Surrogate-model predictions

formula; method; remark; result
Ir₂Si(010) on YScO₃(100); ML-predicted r2SCAN+rVV10; this method failed a lab check: work of separation; ideal work of separation (W_sep) 1.8 J m-2
Ti₂AlC(0001) on t-ZrO₂(001); ML-predicted r2SCAN+rVV10; this method failed a lab check: work of separation; ideal work of separation (W_sep) 3.3 J m-2
LiPb(10-11) on PdGe(101); ML-predicted r2SCAN+rVV10; -; ideal work of separation (W_sep) 1.7 J m-2
MoSe₂(0001) on Nb₂O₅(100); ML-predicted r2SCAN+rVV10; -; ideal work of separation (W_sep) 0.4 J m-2
LaMg₂(110) on Ti₅Se₄(100); ML-predicted r2SCAN+rVV10; -; ideal work of separation (W_sep) 1.2 J m-2
LaRh(001) on CaIn₂P₂(0001); ML-predicted r2SCAN+rVV10; this method failed a lab check: work of separation; ideal work of separation (W_sep) 2.2 J m-2
Cmce Ga(111) on Pnnm RuAs2(001); ML-predicted r2SCAN+rVV10; this method failed a lab check: work of separation; ideal work of separation (W_sep) 2.1 J m-2
HgIn(01-12) on cubic CdSe(110); ML-predicted r2SCAN+rVV10; this method failed a lab check: work of separation; ideal work of separation (W_sep) 0.6 J m-2
tetragonal GeO₂(100) on Cu₂CdGeTe₄(110); ML-predicted r2SCAN+rVV10; -; ideal work of separation (W_sep) 0.5 J m-2
Pd₄S(100) on HfC(100); ML-predicted r2SCAN+rVV10; -; ideal work of separation (W_sep) 2.9 J m-2
Pm-3m Sr3SnO(110) on Pnma Cs2S(100); ML-predicted r2SCAN+rVV10; this method failed a lab check: work of separation; ideal work of separation (W_sep) 0.5 J m-2
trigonal GeO₂(10-10) on t-ZrO₂(001); ML-predicted r2SCAN+rVV10; -; ideal work of separation (W_sep) 2.1 J m-2
PtCoO₂(11−20) covered by RuAl(110); ML-predicted r2SCAN+rVV10; this method has passed no lab check, and failed one on pairs that react; separation work 3 J m-2
TaSi₂(10−11) covered by Sr(111); ML-predicted r2SCAN+rVV10; this method has passed no lab check, and failed one on pairs that react; separation work 2 J m-2
InTe(100) on Cs(110); ML-predicted r2SCAN+rVV10; -; ideal work of separation (W_sep) 0.8 J m-2
CoGa₃(001) on TiW(100) [bcc (100)]; ML-predicted r2SCAN+rVV10; -; ideal work of separation (W_sep) 4 J m-2
Pnma GdGaO3(001) on P-4m2 Si3Ge(112) [diamond structure (110)]; ML-predicted r2SCAN+rVV10; -; ideal work of separation (W_sep) 2.1 J m-2
HgIn(10-14) on YSe(100); ML-predicted r2SCAN+rVV10; -; ideal work of separation (W_sep) 1.2 J m-2
Ta₂N(10-10) on NaF(100); ML-predicted r2SCAN+rVV10; this method failed a lab check: work of separation; ideal work of separation (W_sep) 0.7 J m-2
SrTiO₃(100) on PbI₂(0001); ML-predicted r2SCAN+rVV10; -; ideal work of separation (W_sep) 0.3 J m-2
Ta₂C(01−12) covered by Sr(001); ML-predicted r2SCAN+rVV10; this method has passed no lab check, and failed one on pairs that react; separation work 1.7 J m-2
MgGa₂O₄(001) covered by Zn(0001); ML-predicted r2SCAN+rVV10; this method failed a lab check: a work of adhesion's change between two substrates; separation work 0.6 J m-2
Ta-terminated Ta₂B(001) covered by La(001); ML-predicted r2SCAN+rVV10; this method has passed no lab check, and failed one on pairs that react; separation work 2.5 J m-2
Pbcn V2C(111) on P-3m1 Ta2C(01-11); ML-predicted r2SCAN+rVV10; -; ideal work of separation (W_sep) 4.5 J m-2